Surrogate-model predictions

1. cubic CoGa (110) on an orthorhombic tin sesquisulfide (001) substrate: surrogate r2SCAN+rVV10 (remark: this method failed a lab check: work of separation) work of separation (WoS) 0.7 J m⁻²
2. cubic TbZn (110) on a rhombohedral trinickel diselenide (01-12) substrate: surrogate r2SCAN+rVV10 work of separation (WoS) 2.6 J m⁻²
3. cubic HfPdSn (100) on a cubic iron monosilicide (100) substrate: surrogate r2SCAN+rVV10 work of separation (WoS) 2.9 J m⁻²
4. cubic silver (100) on a tetragonal thallium indium diselenide (211) substrate: surrogate r2SCAN+rVV10 (remark: this method failed a lab check: work of separation) work of separation (WoS) 0.9 J m⁻²